Within ML-r2SCAN+U+rVV10, Sr2Sc2O5(110) (Pna2_1, orthorhombic) is found to have an ionization energy of 4.6 eV.
Within an ML model of a dielectric-dependent hybrid + spin-orbit coupling, the NaSb0.75Ta0.25O3–Sr0.5Ba0.5HfO3 heterointerface, strained to GdScO3 (001) (remark: this method failed a lab check) is found to have a conduction band offset of Ba0.5Sr0.5HfO3 with respect to NaTa0.25Sb0.75O3 of 2.3 eV.
Within an ML model of a learned potential, amorphous Al39Y34Si27 oxide is found to have a density of 3.6 g/cm3.
Within ML-DFT (r2SCAN), a-Ta0.76La0.24O1.25N0.673 (remark: a learned potential made the glass) is found to have a formation energy E_f of -2.3 eV atom⁻¹.
The (100) surface of Sr2CuAsN (P21/m) was studied in ML-DFT (r2SCAN), where its specific surface energy equals 0.6 J/m².
Within ML-r2SCAN+rVV10, α-Mg3Sb2(0001)/γ′-Cu3Al(100) (remark: this method failed a lab check) is found to have a W_sep of 1.4 J/m².
Within ML-DFT (r2SCAN), Rb8Al7Hg8BiSe24 (R-3m, rhombohedral) is found to have a formation energy of -0.9 eV atom⁻¹.
Cr3Co8Si5(211) (Pm-3m, cubic) was studied in ML-DFT (r2SCAN), where its r2SCAN-calculated hydrogen adsorption energy ΔE_H equals -0.9 eV.
a-As28Ge13Te59 was studied in an ML model of a learned potential, where its density equals 5.3 g/cm3.
NiZr3S6 (R-3, rhombohedral) was studied in ML-DFT (r2SCAN), where its G-modulus equals 39 GPa.
Within ML-r2SCAN+rVV10, amorphous Ge43Te19Se38 (remark: a learned potential made the glass) is found to have a ΔEf of -0.1 eV atom⁻¹.
the Hg0.125Zn0.875S0.1875Se0.8125–AlSb0.75P0.25 heterointerface, strained to GaAs (001) was studied in ML-HSE06 + spin-orbit coupling (remark: this method failed a lab check), where its valence band offset of Hg0.125Zn0.875S0.1875Se0.8125 with respect to AlP0.25Sb0.75 equals -1.4 eV.